Estimated by a model fitted to DFT

We ran ML-predicted r2SCAN+rVV10 on Pm-3m Sr3SnO(100) on Cmcm HfGe2(010) and found that its work per unit area to separate the interface into two free surfaces is 1.95 J m⁻².

When TiC(100) (Fm$\bar{3}$m)/Se(10$\bar{1}$0) (P3$_{1}$21) is calculated with ML-predicted r2SCAN+rVV10 (remark: this method failed a lab check: work of separation), the work per unit area to separate the interface into two free surfaces is 0.87 J m⁻².

When SrS$_{2}$(001) (I4/mcm)/CdZnTe$_{2}$(100) (P$\bar{4}$m2) [zincblende (110)] is calculated with ML-predicted r2SCAN+rVV10, the work per unit area to separate the interface into two free surfaces is 0.55 J m⁻².

When PdGe(101) (Pnma)/YbIn(111) (Pm$\bar{3}$m) is calculated with ML-predicted r2SCAN+rVV10, the work per unit area to separate the interface into two free surfaces is 2.31 J m⁻².

When AuSn(0001) (P6$_{3}$/mmc)/V(110) (Im$\bar{3}$m) is calculated with ML-predicted r2SCAN+rVV10, the work per unit area to separate the interface into two free surfaces is 3.29 J m⁻².

We ran ML-predicted r2SCAN+rVV10 on Pm-3m Sc3InN(111) on Fd-3m LaRh2(110) and found that its work per unit area to separate the interface into two free surfaces is 3.52 J m⁻².

We ran ML-predicted r2SCAN+rVV10 on ZnTe(100) (F$\bar{4}$3m)/Ba$_{3}$In$_{2}$O$_{6}$(001) (I4/mmm) and found that its work per unit area to separate the interface into two free surfaces is 0.91 J m⁻².

When Al(111) (Fm$\bar{3}$m)/FeB(110) (Pnma) is calculated with ML-predicted r2SCAN+rVV10, the work per unit area to separate the interface into two free surfaces is 2.97 J m⁻².

We ran ML-predicted r2SCAN+rVV10 on RuAl(110) on PbF2(111) (fluorite structure) (remark: this method failed a lab check: a work of adhesion's change between two substrates) and found that its reversible work per unit area to separate the interface into two free surfaces is 0.98 J m⁻².

When In(001) (I4/mmm)/Pt$_{2}$Ge$_{3}$(001) (Pnma) is calculated with ML-predicted r2SCAN+rVV10, the work per unit area to separate the interface into two free surfaces is 1.69 J m⁻².

We ran ML-predicted r2SCAN+rVV10 on P4/mcc NbTe4(100) on P-4m2 CdZnTe2(100) [zincblende (110)] (remark: this method failed a lab check: work of separation) and found that its work per unit area to separate the interface into two free surfaces is 0.34 J m⁻².

When Pm-3m NbRh3(110) on Pm-3m YMg(100) is calculated with ML-predicted r2SCAN+rVV10, the work per unit area to separate the interface into two free surfaces is 4.47 J m⁻².

When Na$_{3}$OCl(100) (Pm$\bar{3}$m)/Pb$_{3}$O$_{4}$(100) (Pbam) is calculated with ML-predicted r2SCAN+rVV10, the work per unit area to separate the interface into two free surfaces is 0.89 J m⁻².

We ran ML-predicted r2SCAN+rVV10 on a Zr(0001)/N-terminated Ti$_{3}$AlN(001) stack (remark: this method has passed no lab check, and failed one on pairs that react) and found that its reversible work per unit area to separate the interface into two free surfaces is 3.61 J m⁻².

When TaSi$_{2}$(0001) (P6$_{4}$22)/Ir(100) (Fm$\bar{3}$m) is calculated with ML-predicted r2SCAN+rVV10, the work per unit area to separate the interface into two free surfaces is 5.75 J m⁻².

When P-3m1 HfSe2(0001) on Fm-3m SrSe(100) is calculated with ML-predicted r2SCAN+rVV10, the work per unit area to separate the interface into two free surfaces is 0.35 J m⁻².

When Pd(110) (Fm$\bar{3}$m)/NiB(111) (Cmcm) is calculated with ML-predicted r2SCAN+rVV10, the work per unit area to separate the interface into two free surfaces is 3.71 J m⁻².

When YGe$_{3}$(010) (Cmcm)/LaCuOSe(101) (P4/nmm) is calculated with ML-predicted r2SCAN+rVV10 (remark: this method failed a lab check: work of separation), the work per unit area to separate the interface into two free surfaces is 1.64 J m⁻².

We ran ML-predicted r2SCAN+rVV10 on ZrIr$_{3}$(111) (Pm$\bar{3}$m)/ScPt$_{3}$(100) (Pm$\bar{3}$m) and found that its work per unit area to separate the interface into two free surfaces is 4.27 J m⁻².

When CoAl(100) (Pm$\bar{3}$m)/Mg$_{3}$Nb$_{6}$O$_{11}$(0001) (P$\bar{3}$m1) is calculated with ML-predicted r2SCAN+rVV10 (remark: this method failed a lab check: work of separation), the work per unit area to separate the interface into two free surfaces is 1.73 J m⁻².

When P-6m2 TaN(10-10) on Pm-3m MgPd(110) is calculated with ML-predicted r2SCAN+rVV10, the work per unit area to separate the interface into two free surfaces is 1.79 J m⁻².

When Nb$_{3}$S$_{4}$(10$\bar{1}$0) (P6$_{3}$/m)/Ag(110) (Fm$\bar{3}$m) is calculated with ML-predicted r2SCAN+rVV10, the work per unit area to separate the interface into two free surfaces is 1.41 J m⁻².

We ran ML-predicted r2SCAN+rVV10 on Re(10$\bar{1}$0) (P6$_{3}$/mmc)/KCl(100) (Fm$\bar{3}$m) (remark: this method failed a lab check: work of separation) and found that its work per unit area to separate the interface into two free surfaces is 0.53 J m⁻².

We ran ML-predicted r2SCAN+rVV10 on TaO$_{2}$(110) (P4$_{2}$/mnm)/ScGe(111) (Cmcm) and found that its work per unit area to separate the interface into two free surfaces is 1.35 J m⁻².

We ran ML-predicted r2SCAN+rVV10 on I4/mmm K2MgH4(001) on R-3m NaTmS2(10-14) and found that its work per unit area to separate the interface into two free surfaces is 0.61 J m⁻².

We ran ML-predicted r2SCAN+rVV10 on TiGe$_{2}$(010) (Fddd)/ErSb(100) (Fm$\bar{3}$m) and found that its work per unit area to separate the interface into two free surfaces is 1.21 J m⁻².

We ran ML-predicted r2SCAN+rVV10 on P63/mmc V2AlC(0001) on I-42d CuInSe2(103) (remark: this method failed a lab check: work of separation) and found that its work per unit area to separate the interface into two free surfaces is 2.97 J m⁻².

We ran ML-predicted r2SCAN+rVV10 on Nb$_{5}$Se$_{4}$(100) (I4/m)/LaSn$_{3}$(110) (Pm$\bar{3}$m) and found that its work per unit area to separate the interface into two free surfaces is 0.93 J m⁻².

When a Zr(0001)/ScPO$_{4}$(100) stack is calculated with ML-predicted r2SCAN+rVV10 (remark: this method failed a lab check: a work of adhesion's change between two substrates), the reversible work per unit area to separate the interface into two free surfaces is 1.38 J m⁻².

We ran ML-predicted r2SCAN+rVV10 on CuI(10$\bar{1}$0) (P6$_{3}$mc)/InN(0001)A (P6$_{3}$mc) and found that its work per unit area to separate the interface into two free surfaces is 0.95 J m⁻².

We ran ML-predicted r2SCAN+rVV10 on LiCl(100) (Fm$\bar{3}$m)/CaO(100) (Fm$\bar{3}$m) and found that its work per unit area to separate the interface into two free surfaces is 0.37 J m⁻².

We ran ML-predicted r2SCAN+rVV10 on ZrRh$_{3}$(110) (Pm$\bar{3}$m)/LaAlO$_{3}$(110) (Pm$\bar{3}$m) (remark: this method failed a lab check: work of separation) and found that its work per unit area to separate the interface into two free surfaces is 2.2 J m⁻².